Within ML-r2SCAN meta-GGA, Tm2BeSi3 in Fmmm is found to have a reflectance (633 nm) of 55.9 %.
Ca4Ni3 in I4/mmm was studied in ML-r2SCAN meta-GGA, where its reflectance (633 nm) equals 54.2 %.
Hf9Cu3Ge12Ir8Ru4 in P-3m1 was studied in ML-r2SCAN meta-GGA, where its reflectance (633 nm) equals 49.0 %.
Within ML-r2SCAN meta-GGA, Ba2Co4AlGe3 in P-4m2 is found to have a reflectance (633 nm) of 49.8 %.
Within ML-r2SCAN meta-GGA, V12GaSi3 in Pmmm is found to have a reflectance (633 nm) of 60.4 %.
Within ML-r2SCAN meta-GGA, Sc3RhZn2 in Cmmm is found to have a reflectance (633 nm) of 49.4 %.
Ca2InAg3 in P-3m1 was studied in ML-r2SCAN meta-GGA, where its reflectance (633 nm) equals 71.6 %.
Within ML-r2SCAN meta-GGA, Sr2Ca4In3Pb6 in Ama2 is found to have a reflectance (633 nm) of 59.6 %.
Within ML-r2SCAN meta-GGA, CaPtH3 in Pm-3m is found to have a reflectance (633 nm) of 61.6 %.
HoCuGe in P63/mmc was studied in ML-r2SCAN meta-GGA, where its reflectance (633 nm) equals 62.5 %.
HfTcSb in I4/mmm was studied in ML-r2SCAN meta-GGA, where its reflectance (633 nm) equals 47.8 %.
Within ML-r2SCAN+rVV10, PdAlTe4 in C2/m is found to have a reflectance (633 nm) of 62.9 %.